| crystal | space group | case | functional | remark | result |
|---|---|---|---|---|---|
| Cr(110)/KCl(001) interface | - | - | ML-r2SCAN+rVV10 with HSE06 band edges | - | n-type barrier height 1.82 eV |
| In2NiSnN | P21/m | - | ML-DFT (r2SCAN) | - | predicted bandgap 0.00 eV |
| N2IrIn | Cmcm | - | ML-DFT (r2SCAN) | - | formation energy from the elements 0.16 eV atom⁻¹ |
| junction between β-(In$_x$Ga$_{1-x}$)$_2$O$_3$ (x = 0.125) and β-(Al$_x$Ga$_{1-x}$)$_2$O$_3$ (x = 0.75) on β-Ga$_2$O$_3$(001) | - | - | an ML model of a dielectric-dependent hybrid+SOC | this method failed a lab check | valence-band offset (first layer minus the second layer) 0.28 eV |
| orthorhombic Al1 Ca2 Gd1 O5 | Ima2 | - | ML-DFT (r2SCAN) | without LO-TO splitting | highest-frequency Γ mode without LO–TO splitting 812 1/cm |
| monoclinic O48 Ru1 Sc11 W12 | Cm | - | ML-hybrid DFT (HSE06) | - | predicted bandgap 1.49 eV |
| ScRu in contact with CdTe(001) | - | - | ML-r2SCAN with HSE06 band edges | this method failed a lab check | n-type barrier height 0.24 eV |
| rhombohedral La2 O6 Sn1 Zn1 | R$\bar{3}$ | V$_{O}$ center, in the growth that favours it most | ML-r2SCAN with HSE06 band edges | further charges may be stable | ΔH$_f$ (E$_F$ = E$_{VBM}$ + E$_g$/2) 1.39 eV |
| hexagonal Cu4 Ge6 Mg2 Sb1 Si3 Sr8 | P6$_3$/mmc | - | ML-hybrid DFT (HSE06) | - | predicted bandgap 0.00 eV |
| cubic cadmium(II) selenide | F$\bar{4}$3m | As$_{Se}$ center | ML-r2SCAN+rVV10 with HSE06 band edges | further charges may be stable | acceptor ionization energy (0/1-) 0.72 eV |
| I4mm BaSrTi2O6(110) [perovskite (100)] on Cmcm NaAlF4(010) | - | - | ML-r2SCAN+rVV10 | this method failed a lab check | ideal work of separation (W$_{sep}$) 0.75 J/m^2 |
| Zn(0001)/YB$_2$(10$\bar{1}$1) interface | - | - | ML-r2SCAN+rVV10 | this method failed a lab check | separation work 2.05 J/m^2 |
| Y$_3$Zn/amorphous ZrO$_2$ interface | - | - | ML-DFT (r2SCAN) | a learned potential made the glass | ideal work of separation with unrelaxed surfaces 4.48 J/m^2 |
| orthorhombic tantalum monoarsenide | Fdd2 | - | ML-DFT (PBEsol) | - | bulk modulus B$_0$ 185 GPa |
| amorphous Zn$_{0.45}$Al$_{0.29}$Ge$_{0.19}$B$_{0.07}$O$_{1.37}$ | - | - | ML-r2SCAN+rVV10 | a learned potential made the glass | elastic modulus 95 GPa |
| Au2BeSnN4 | I-42m | - | ML-hybrid DFT (HSE06) | - | predicted bandgap 0.13 eV |
| monoclinic Cs1 Cu2 Rb1 S2 | P2$_1$/m | - | ML-r2SCAN+rVV10 | - | average electron effective mass 0.53 m₀ |
| PbSe(100) [Fm$\bar{3}$m] with a Hf$_5$Ge$_3$(10$\bar{1}$0) [P6$_3$/mcm] overlayer | - | - | ML-r2SCAN+rVV10 with HSE06 band edges | this method failed a lab check | n-type barrier height -0.11 eV |
| tetragonal Bi1 H2 Li7 O12 Ta2 | P4$_1$ | - | ML-DFT (r2SCAN) | - | average linear thermal expansion coefficient at 300 K 16.4 ppm/K |
| cubic Ca3 Mg4 Rh1 Sn1 Zn2 | Fm$\bar{3}$m | - | ML-DFT (r2SCAN) | - | bulk modulus B$_0$ 47.5 GPa |
| orthorhombic O4 Y2 Zn1 | Cmce | (1 0 0) surface | ML-DFT (r2SCAN) | - | ionization potential 5.82 eV |
| amorphous silicon magnesium oxynitride (Si$_{0.71}$Mg$_{0.29}$O$_{0.297}$N$_{0.942}$) | - | - | ML-DFT (r2SCAN) | a learned potential made the glass | static relative permittivity 9.2 |
| triclinic Bi2 In8 Ir1 | P$\bar{1}$ | - | ML-DFT (r2SCAN) | - | plasma frequency 4.13 eV |
| K2LiRhH6 | P-3m1 | neutral Rh vacancy, Rh-rich | ML-DFT (r2SCAN) | - | formation energy 3.18 eV |
| In0.125Ga0.875As/In0.3125Al0.6875As on InP(001) | - | - | ML-HSE06+SOC | this method failed a lab check | conduction-band offset (second layer minus the first layer) 0.67 eV |
| tetragonal Al2 C1 S1 | P$\bar{4}$m2 | Ca$_{Al}$ center | ML-hybrid DFT (HSE06) | further charges may be stable | E(1+/0) - E$_{VBM}$ 0.54 eV |
| FeIrO4 | I41md | neutral O vacancy, O-rich | ML-DFT (r2SCAN) | - | formation energy 2.88 eV |
| amorphous Hf54Y32Al9Ti5 oxide | - | - | ML-r2SCAN+rVV10 | a learned potential made the glass | ρ 7.44 g/cm^3 |
| amorphous Co$_{0.57}$Si$_{0.23}$B$_{0.2}$ | - | - | ML-DFT (r2SCAN) | a learned potential made the glass | ρ 7.16 g/cm^3 |
| tetragonal As2 Cu2 Hf3 Se11 Sr1 | I$\bar{4}$m2 | (0 0 1) surface, from the bulk band edges | ML-hybrid DFT (HSE06) | - | ionization potential 5.73 eV |
| amorphous Hf$_{0.7}$Ta$_{0.3}$O$_{2.15}$/1L-WS$_2$ heterojunction | - | - | ML-r2SCAN with hybrid band edges | a learned potential made the glass; this method failed a lab check | electron barrier height 1.39 eV |
| rhombohedral Cu4 Mg1 O12 Ta3 | R3 | - | ML-r2SCAN+U and HSE06 | - | electronic contribution to the dielectric constant 5.69 |